A fitted model's guesses.

With ML-r2SCAN shifted to the HSE06 gap, we obtain for Sr2BiTaO6 (I4/m) a zero-frequency electronic birefringence Δn(0) of 0.0163.

With ML-r2SCAN+rVV10 shifted to the HSE06 gap, we obtain for SiP2O7NH3 (No. 143) a zero-frequency electronic birefringence Δn(0) of 0.0213.

Calculations on KYCaI6 (No. 163) with ML-r2SCAN shifted to the HSE06 gap+SOC yield a zero-frequency electronic birefringence Δn(0) of 0.0113.

Calculations on WPt3O8 (No. 186) with ML-r2SCAN shifted to the HSE06 gap yield a zero-frequency electronic birefringence Δn(0) of 0.28.

Calculations on YRbSe2 (No. 166) with ML-r2SCAN+rVV10 shifted to the HSE06 gap yield a zero-frequency electronic birefringence Δn(0) of 0.098.

Calculations on ZnTaO3F (P-1) with ML-r2SCAN shifted to the HSE06 gap yield a zero-frequency electronic birefringence Δn(0) of 0.102.

Calculations on PuCs2O2F4 (No. 12) with ML-r2SCAN shifted to the HSE06 gap yield a zero-frequency electronic birefringence Δn(0) of 0.158.

With ML-r2SCAN+rVV10 shifted to the HSE06 gap, we obtain for InLi2KCl6 (No. 148) a zero-frequency electronic birefringence Δn(0) of 0.0122.

With ML-r2SCAN+U shifted to the HSE06 gap, we obtain for Mn3SiO8 (No. 3) a zero-frequency electronic birefringence Δn(0) of 0.138.

Calculations on C18H16Ga2O2Se2 (No. 2) with ML-r2SCAN+rVV10 shifted to the HSE06 gap yield a zero-frequency electronic birefringence Δn(0) of 0.38.

With ML-r2SCAN shifted to the HSE06 gap, we obtain for La6Gd2O11 (Pm) a zero-frequency electronic birefringence Δn(0) of 0.132.

Calculations on Ni3Zn2MgTe2O12 (No. 1) with ML-r2SCAN+U shifted to the HSE06 gap yield a zero-frequency electronic birefringence Δn(0) of 0.046.

Calculations on W2SnNbO8 (No. 1) with ML-r2SCAN+U shifted to the HSE06 gap yield a zero-frequency electronic birefringence Δn(0) of 0.192.

Calculations on Hf5HgBa24O36 (No. 147) with ML-r2SCAN shifted to the HSE06 gap yield a zero-frequency electronic birefringence Δn(0) of 0.0144.

With ML-r2SCAN+rVV10 shifted to the HSE06 gap, we obtain for ZrAt2 (No. 11) a zero-frequency electronic birefringence Δn(0) of 1.47.

Calculations on In2La2RaS7 (No. 55) with ML-r2SCAN shifted to the HSE06 gap yield a zero-frequency electronic birefringence Δn(0) of 0.029.

Calculations on ReI2Cl2 (No. 12) with ML-r2SCAN+rVV10 shifted to the HSE06 gap yield a zero-frequency electronic birefringence Δn(0) of 0.43.

Calculations on BaAl2O4 (P63) with ML-r2SCAN+rVV10 shifted to the HSE06 gap yield a zero-frequency electronic birefringence Δn(0) of 0.0058.

With ML-r2SCAN+rVV10 shifted to the HSE06 gap, we obtain for AgAuC4Pd4O12F12 (No. 15) a zero-frequency electronic birefringence Δn(0) of 0.43.

With ML-r2SCAN shifted to the HSE06 gap, we obtain for Sc5Lu3O12 (No. 1) a zero-frequency electronic birefringence Δn(0) of 0.0064.

With ML-r2SCAN+U shifted to the HSE06 gap, we obtain for RhCrTeO6 (No. 102) a zero-frequency electronic birefringence Δn(0) of 0.189.

With ML-r2SCAN shifted to the HSE06 gap, we obtain for SrZn2B2O6 (No. 56) a zero-frequency electronic birefringence Δn(0) of 0.045.

With ML-r2SCAN+rVV10 shifted to the HSE06 gap, we obtain for ordered Cs1.5Na0.5S (No. 72) a zero-frequency electronic birefringence Δn(0) of 0.0187.

Calculations on V2Te2Se2S13 (P-1) with ML-r2SCAN+rVV10 shifted to the HSE06 gap yield a zero-frequency electronic birefringence Δn(0) of 0.49.

Calculations on TiBa2F8 (P2221) with ML-r2SCAN+rVV10 shifted to the HSE06 gap yield a zero-frequency electronic birefringence Δn(0) of 0.0170.

With ML-r2SCAN+rVV10 shifted to the HSE06 gap, we obtain for Si12H9GdN2O8 (No. 9) a zero-frequency electronic birefringence Δn(0) of 0.052.

Calculations on CrVF5 (C2/c) with ML-r2SCAN+U shifted to the HSE06 gap yield a zero-frequency electronic birefringence Δn(0) of 0.124.

With ML-r2SCAN+rVV10 shifted to the HSE06 gap, we obtain for TlLa3Cs3KrF28 (No. 14) a zero-frequency electronic birefringence Δn(0) of 0.127.

With ML-r2SCAN shifted to the HSE06 gap, we obtain for Ca2PO3(AsO4) (Cm) a zero-frequency electronic birefringence Δn(0) of 0.0210.

Calculations on BiFeSe2O7 (No. 166) with ML-r2SCAN+U shifted to the HSE06 gap yield a zero-frequency electronic birefringence Δn(0) of 0.095.

With ML-r2SCAN+rVV10 shifted to the HSE06 gap, we obtain for MgSbInSe3 (No. 2) a zero-frequency electronic birefringence Δn(0) of 0.43.

Calculations on CsSi2P4H4ClO16 (No. 18) with ML-r2SCAN+U shifted to the HSE06 gap yield a zero-frequency electronic birefringence Δn(0) of 0.0250.